Rough figures, taken from calculations and perturbed at random.

Estimated hole Schottky barrier for SiGe(001) contacted by Cr (approximate r2SCAN with HSE06 band edges): about 0.62 eV.
This section concerns the L12-ordered CuAu3(100)/TiO2(100) (P4_2/mnm) contact (remark: this method failed a lab check: a barrier's change between two metals on one substrate), whose hole Schottky barrier in approximate r2SCAN+rVV10 with HSE06 band edges is 2.64 eV.
Modelling the hexagonal Cr2AlC(0001)/cubic Mg2Ge(111) contact (remark: this method failed a lab check: a barrier's change between two metals on one substrate) with approximate r2SCAN+rVV10 with HSE06 band edges, one finds that the hole Schottky barrier is about 0.5 eV.
The value we adopt for the approximate r2SCAN with HSE06 band edges hole Schottky barrier of InAs(001) contacted by Ta3B4 (remark: this method failed its lab check) is 0.2 eV.
As for AlN(000-1) contacted by ZrPt3 (remark: this method failed its lab check), the hole Schottky barrier with approximate r2SCAN with HSE06 band edges comes out at 3.45 eV.
Note that the approximate r2SCAN with HSE06 band edges hole Schottky barrier for MgAg on α-Ga2O3(0001) (remark: this method failed its lab check) is about 4.5 eV.
According to approximate r2SCAN+rVV10 with HSE06 band edges, the hole Schottky barrier for the cubic Pd3Sn(111)/orthorhombic LaGaO3(110) contact (remark: this method failed a lab check: a barrier's change between two metals on one substrate) equals 2.67 eV.
We report the approximate r2SCAN with HSE06 band edges hole Schottky barrier for V3Pd on InAs(001) (remark: this method failed its lab check) as about 0.0 eV.
With exchange and correlation described by approximate r2SCAN with HSE06 band edges, the hole Schottky barrier for ZnO(0001) contacted by CoSi2 (remark: this method failed its lab check) is 3.49 eV.
Applied to NiAs on CdTe(001) (remark: this method failed a lab check: a barrier's change between two contacts on one III–V crystal; this method failed a lab check: a barrier's change between two nitrides or other such compounds on Si or Ge), approximate r2SCAN with HSE06 band edges gives the hole Schottky barrier as 1.2 eV.
Next is GaN(000-1) contacted by V3B2 (remark: this method failed its lab check), where approximate r2SCAN with HSE06 band edges puts the hole Schottky barrier at 2.1 eV.
